Surrogate-model predictions

zinc-blende InP in F-43m, 1NN complex of the K_i defect with C at an interstitial site by ML-estimated HSE06 → binding energy with pair and constituents neutral 0.89 eV
α-quartz SiO2, single C atom replacing O immediately neighbouring Ba at a site normally held by Si by estimated HSE06 → complex binding energy, Ba_Si(0) + C_O(+1) → Ba_Si–C_O(+1) 7.17 eV
bixbyite Y2O3, Mn_int carrying total charge 0 by surrogate r2SCAN → activation energy for migration 0.7 eV
SiC in F-43m, In on interstitial sites with charge +3, 3C by surrogate HSE06 → long-range migration barrier 3.35 eV
bulk hexagonal BN, Al on B's site next to Zr on B's site by estimated HSE06 → defect-pair binding energy for Al_B(0) + Zr_B(-1) → Al_B–Zr_B(-1) 0.92 eV
monoclinic ZrO2, P on Zr's site next to Sn on Zr's site by estimated HSE06 → association energy for P_Zr(-1) + Sn_Zr(-2) → P_Zr–Sn_Zr(-3) 0.22 eV
diamond cubic Si, nearest-neighbour pair of an extra Li atom between lattice sites and Lu substituting for Si by estimated HSE06 (remark: shallow levels aren't counted) → +1/0 thermodynamic level (from VBM) 0.16 eV
gallium monophosphide in F-43m, No. 216, vanadium interstitial migration, zinc-blende, q=+2 by estimated HSE06 → migration barrier 1.49 eV